hexagonal PbLaBi3Si3O13 [#173], La monovacancy (V_La) by ML-r2SCAN with HSE06 band edges (remark: further charges may be stable) → donor level (+/0) above Ev 0.68 eV
cubic ordered Mg0.25Zn0.75F2 [#221], O at the F position (O_F) by ML-r2SCAN with HSE06 band edges (remark: further charges may be stable) → donor level (+/0) above Ev 0.77 eV
Hf3MoN6 [Pna21], Mg on Hf's site by ML-r2SCAN with HSE06 band edges (remark: further charges may be stable) → donor level (+/0) above Ev 0.49 eV
AcThPO2 [P3m1], Th vacancy by ML-r2SCAN with HSE06 band edges (remark: further charges may be stable) → donor level (+/0) above Ev 0.63 eV
orthorhombic BaCuAlP2 [#67], Al interstitial (Al_i) by ML-r2SCAN with HSE06 band edges (remark: further charges may be stable) → donor level (+/0) above Ev 1.02 eV
tetragonal SrMg3TiN4 [#88], Si at the N position (Si_N) by ML-DD-RSH-CAM (remark: further charges may be stable) → donor level (+/0) above Ev 1.73 eV
orthorhombic MgBeAl3BO8 [#31], Cl at the O position (Cl_O) by ML-r2SCAN with HSE06 band edges (remark: further charges may be stable) → donor level (+/0) above Ev 6.53 eV
orthorhombic dicalcium stannide, Sn interstitial (Sn_i) by ML-HSE06 hybrid DFT (remark: further charges may be stable) → donor level (+/0) above Ev 0.10 eV
hexagonal RbPO3NH3 [#173], O monovacancy (V_O) by ML-HSE06 hybrid DFT (remark: further charges may be stable) → donor level (+/0) above Ev 2.43 eV
monoclinic In3ONS2 [#12], S monovacancy (V_S) by ML-r2SCAN with HSE06 band edges (remark: further charges may be stable) → donor level (+/0) above Ev 1.55 eV
monoclinic CsMg4Hg3BiSe9 [#9], Se antisite on the Mg site (Se_Mg) by ML-HSE06 hybrid DFT (remark: further charges may be stable) → donor level (+/0) above Ev 0.58 eV
orthorhombic ordered Sr0.75Ca0.25O [#65], Tb at the Ca position (Tb_Ca) by ML-HSE06 hybrid DFT (remark: further charges may be stable; 4f levels left out) → donor level (+/0) above Ev 4.85 eV
monoclinic YTaO4 (yttrium tantalate) [#13], Fe at the Ta position (Fe_Ta) by ML-r2SCAN with HSE06 band edges (remark: further charges may be stable) → donor level (+/0) above Ev 1.04 eV
tetragonal SrMgAsF [#129], H interstitial (H_i) by ML-HSE06 hybrid DFT (remark: further charges may be stable) → donor level (+/0) above Ev 1.21 eV
tetragonal KNaMg2P2 [#99], Mg interstitial (Mg_i) by ML-HSE06 hybrid DFT (remark: further charges may be stable) → donor level (+/0) above Ev 2.19 eV
K3Ag3As2 [R-3m], As vacancy by ML-r2SCAN+rVV10 with HSE06 band edges (remark: further charges may be stable) → donor level (+/0) above Ev 1.50 eV
Sr3V2O8 [R-3m], O vacancy by ML-DD-RSH-CAM (remark: further charges may be stable) → donor level (+/0) above Ev 4.94 eV
rhombohedral Mg2O3 [#167], Co at the Mg position (Co_Mg) by ML-r2SCAN with HSE06 band edges (remark: further charges may be stable) → donor level (+/0) above Ev 2.18 eV
monoclinic Hf3O3N2 [#8], Mn at the Hf position (Mn_Hf) by ML-HSE06 hybrid DFT (remark: further charges may be stable) → donor level (+/0) above Ev 0.25 eV
tetragonal Ba2TiO4 (barium orthotitanate) [#139], Nb at the Ti position (Nb_Ti) by ML-r2SCAN with HSE06 band edges (remark: further charges may be stable) → donor level (+/0) above Ev 3.35 eV
monteponite (cadmium oxide), Pr at the Cd position (Pr_Cd) by ML-HSE06 hybrid DFT (remark: further charges may be stable; 4f levels left out) → donor level (+/0) above Ev 0.91 eV
monoclinic ordered ReSe0.5S1.5 [#6], H interstitial (H_i) by ML-r2SCAN+rVV10 with HSE06 band edges (remark: further charges may be stable) → donor level (+/0) above Ev 1.08 eV
monoclinic SrTeSe2 [#6], F at the Se position (F_Se) by ML-DD-RSH-CAM (remark: further charges may be stable) → donor level (+/0) above Ev 0.78 eV
hexagonal Gd(SH)3 [#176], Mg at the Gd position (Mg_Gd) by ML-r2SCAN+rVV10 with HSE06 band edges (remark: further charges may be stable) → donor level (+/0) above Ev 0.68 eV
rhombohedral SeO3 (selenium trioxide) [#167], O interstitial (O_i) by ML-HSE06 hybrid DFT (remark: further charges may be stable) → donor level (+/0) above Ev 1.89 eV
orthorhombic HfSnS3 [#62], Fe at the Hf position (Fe_Hf) by ML-r2SCAN+rVV10 with HSE06 band edges (remark: further charges may be stable) → donor level (+/0) above Ev 0.07 eV
YAs [F-43m], interstitial Y by ML-HSE06 hybrid DFT (remark: further charges may be stable) → donor level (+/0) above Ev 2.02 eV
orthorhombic SrGe2O5 [#64], Ge monovacancy (V_Ge) by ML-r2SCAN with HSE06 band edges (remark: further charges may be stable) → donor level (+/0) above Ev 1.56 eV
orthorhombic Li4GeO4 (lithium orthogermanate) [#63], N at the O position (N_O) by ML-r2SCAN with HSE06 band edges (remark: further charges may be stable) → donor level (+/0) above Ev 1.41 eV
MgNb2O6 [P42/mnm], O vacancy by ML-HSE06 hybrid DFT (remark: further charges may be stable) → donor level (+/0) above Ev 3.57 eV
MgAl2SiN4 [I-42m], Mg vacancy by ML-r2SCAN with HSE06 band edges (remark: further charges may be stable) → donor level (+/0) above Ev 1.17 eV
cubic SrSe (strontium selenide) [#225], Br at the Se position (Br_Se) by ML-HSE06 hybrid DFT (remark: further charges may be stable) → donor level (+/0) above Ev 3.04 eV